Approximate values from a learned model for known or invented materials (not simulated directly):

According to ML-r²SCAN, Zr₂Al in I4/mcm has an imaginary dielectric function ε2 (interband only) at 5 eV of 7.75.
According to ML-r2SCAN+rVV10, tetragonal CdAs₂(110) on top of tetragonal GeO₂(100) has an interface dipole barrier of -1.42 eV.
At the ML-r²SCAN level, Ba₂InAlO₅ in P-43n (at 300 K) shows a phonon frequency below which 50% of the heat is carried of 53.3 cm⁻¹.
At the ML-r2SCAN+rVV10 level, Sr₂PtAsN in P4/mmm shows a CIE L* of 72.3.
According to ML-r²SCAN, K₂Ba₂US₆ in C2/m has a r2SCAN gap without SOC of 1.27 eV.
At the ML-HSE level, SrAg₂S₂ in P-3m1 shows a below-gap reflectance of 0.169.
According to ML-r2SCAN+U+rVV10 shifted to the HSE06 gap, K2VH2Cl4 in I4/mmm has an ideal PCE at 0.5 μm absorber thickness (direct transitions only) of 0.2 %.
At the ML-r2SCAN+rVV10 and r2SCAN level, Ge₃S₄Br₂ in C2/c shows a mean energy of the longitudinal polar phonons of 23.8 meV.
According to ML-r2SCAN+U, BaLaCoNbO₆ in P1 has an elastic constant C13 of 111 GPa.
According to ML-r2SCAN+rVV10, Au₈Mg₃MnSn₄Te₈Se₈ in Imm2 has an elastic modulus (E) of 40.1 GPa.
At the ML-HSE level, Rb₂Tl₄IF₅ in P2₁/m shows an estimated minimum direct energy gap of 3.56 eV.
According to ML-r²SCAN, Y2Ni9Hg in Cmmm has an unscreened Drude plasma energy of 3.62 eV.